Machine-learning estimates, not calculations

YAg(100) (Pm-3m)/MgCl2(0001) (P-3m1) interface / ML-r²SCAN+rVV10 (remark: this method failed a lab check: work of separation) / ideal work of separation: 0.33 J/m2
P-3m1 Ti2O(10-10) on Im-3m Ra(100) / ML-r²SCAN+rVV10 / ideal work of separation: 1.41 J/m2
InI(010) (Cmcm)/RbAlF4(100) (P4/mbm) interface / ML-r²SCAN+rVV10 / ideal work of separation: 0.24 J/m2
Fd-3m Ge(111) on R-3m Sb2Te2Se(0001) / ML-r²SCAN+rVV10 / ideal work of separation: 0.72 J/m2
Hf2Ge(112) (I4/mcm)/BeSe(110) (F-43m) interface / ML-r²SCAN+rVV10 (remark: this method failed a lab check: work of separation) / ideal work of separation: 1.47 J/m2
WC(10-10) (P-6m2)/NiB(110) (Cmcm) interface / ML-r²SCAN+rVV10 / ideal work of separation: 3.96 J/m2
PtTe2(0001) (P-3m1)/PaAs2(001) (P4/nmm) interface / ML-r²SCAN+rVV10 / ideal work of separation: 0.61 J/m2
TiAlN2(001) (P4/mmm) [rock salt (100)]/Bi2Se3(0001) (R-3m) interface / ML-r²SCAN+rVV10 (remark: this method failed a lab check: work of separation) / ideal work of separation: 0.96 J/m2
MoB2(01-12) (R-3m)/VB2(10-12) (P6/mmm) interface / ML-r²SCAN+rVV10 / ideal work of separation: 3.74 J/m2
Ta4AlC3(0001) (P63/mmc)/Li2S(111) (Fm-3m) interface / ML-r²SCAN+rVV10 (remark: this method failed a lab check: work of separation) / ideal work of separation: 0.76 J/m2
CoGa(110) (Pm-3m)/BaSrTi2O6(110) (I4mm) [perovskite (100)] interface / ML-r²SCAN+rVV10 (remark: this method failed a lab check: work of separation) / ideal work of separation: 1.48 J/m2
P4/mbm Mo3B2(201) on P-43n Ag3PO4(110) / ML-r²SCAN+rVV10 (remark: this method failed a lab check: work of separation) / ideal work of separation: 2.33 J/m2